ML-r²SCAN gives NbSbO5 (2 0 -1) in C2/c a surface energy of 0.94 J/m².
ML-r²SCAN gives Ba2Zn7Ga3IrPt in C2/m an estimated band gap of 0.00 eV.
an ML model of a dielectric-dependent hybrid + spin-orbit coupling predicts that β-Al0.75Ga1.25O3/β-In0.25Ga1.75O3 on β-In0.25Ga1.75O3(−201) (remark: this method failed a lab check) has an electron barrier from the first layer into the second of -0.55 eV.
ML-r²SCAN gives Sr3Te2SeO12 in P-1 a bulk modulus of 63 GPa.
ML-r2SCAN+rVV10 gives P4/mmm K2PdCl4(001) on Fm-3m TiC(100) (remark: this method failed a lab check) a work of separation of 0.20 J/m².
ML-r²SCAN predicts that amorphous Ni67B16Nb17 (remark: a learned potential made the glass) has a formation energy of -0.15 eV/atom.
ML-r2SCAN+rVV10 gives a P6_3/mmc Mg (10-11)/P6/mmm TiB2 (10-12) stack (remark: this method failed a lab check) a work of separation of 2.81 J/m².
ML-r2SCAN on a learned potential's paths predicts that Sn interstitial migration in SnGaSe2 in I-42d (path: the easiest) has a migration barrier of 0.29 eV.
ML-r²SCAN predicts that Ca12Nb3VN12 in Pmmm (remark: without LO-TO splitting) has a highest zone-center phonon frequency of 824 cm⁻¹.
ML-r²SCAN gives VC3N (1 0 0) in P2_1/m a work function of 5.11 eV.
ML-r2SCAN+rVV10 with HSE06 band edges gives the F-43m CdSe (110)/Fm-3m CaF2 (110) interface, lattice match 3 a valence offset (film less substrate) of 4.11 eV.
ML-r2SCAN+rVV10 predicts that an Immm V3B4 (001)/P-3m1 PtSe2 (0001) stack (remark: this method failed a lab check) has a work of separation of 2.40 J/m².
ML-r²SCAN gives Ta and Mg on each other's sites in MgTa2S4 in Imm2 (charge: 0) an energy to exchange two nearby atoms of 2.72 eV.
ML-r²SCAN gives Ca6Ag2Sb in P2_1/c a formation energy of -0.43 eV per atom.
ML-r2SCAN+D3 predicts that amorphous Ge–Si–As–Te–Se (19 at.% Ge, 17 at.% Si, 15 at.% As, 43 at.% Te and 6 at.% Se) (remark: a learned potential made the glass) has a formation energy of 0.03 eV/atom.
ML-r2SCAN with HSE06 band edges gives Ca vacancy in RaCa3F8 in Pm-3m (in the growth that favours it most) (remark: further charges may be stable) a formation energy with Fermi level in mid gap of -1.43 eV.
ML-r2SCAN+rVV10 with HSE06 band edges predicts that In on Ga's site in GaTeCl in Pnnm (in the growth that favours it most) (remark: further charges may be stable) has a formation energy with Fermi level in mid gap of 0.35 eV.
ML-r2SCAN+rVV10 with HSE06 band edges gives a Cu (110) contact to ML PbI2 (remark: this method failed a lab check) an electron barrier of -0.22 eV.
ML-r²SCAN gives AgPdTeO6 in P-31c an estimated band gap of 0.00 eV.
ML-r2SCAN+rVV10 gives MgCaSc4S8 in R3m (at 300 K) an isotopically pure lattice thermal conductivity of 4.9 W/(m K).
ML-r2SCAN+rVV10 gives 2L-NbS2I2 (remark: this method failed a lab check) a work of separation of 0.225 J/m².
ML-r²SCAN predicts that the dilute limit of Ta doping in Rh in Fm-3m has a heat of solution from its element of -2.29 eV.
ML-r²SCAN predicts that NiGaYO4 in P4_122 has a bulk modulus of 176 GPa.
ML-r2SCAN+rVV10 gives a graphite contact to ML BiOI a unrelaxed work of separation of 0.26 J/m².